{"compound": "Bi3Ti3ScO12", "space_group": "Pm, #6", "method": "ML-r²SCAN+U", "CBM effective mass [m0]": 1.22}